All values below are estimates from a machine-learned model of what the named method would give, not calculations or measurements. Some random noise has been added.

Method: ML-predicted HSE06; property: association energy (energy released on pairing, with all species neutral); structure: the nearest-neighbour pair of Nb substituting for Sc and a vacant Sc site in Sc2O3; value: about 5.50 eV.
For the first-neighbour pair formed by P at a site normally held by O and Se at a site normally held by O in quartz-type GeO2 (remark: all defects neutral), ML-predicted HSE06 gives the defect-defect binding energy as 0.29 eV.
In the ML-predicted HSE06 description of Ca on the Ge sublattice as a nearest neighbour of an empty Ge lattice site in GeO2 (P3121), the complex binding energy (sum of the two neutral formation energies minus that of the neutral pair) is 3.6 eV.
Based on ML-predicted HSE06, the neutral complex binding energy for one H atom in place of a host Sb atom paired with Sr substituting for Ga at nearest-neighbour distance in zinc-blende GaSb is estimated at 2.50 eV.
If you need the pair binding energy (neutral charge states, negative if unbound) for Ca substituting for W and one Be atom in place of a host W atom in adjacent positions in the monolayer WSe2 lattice, ML-predicted HSE06 gives 1.2 eV.
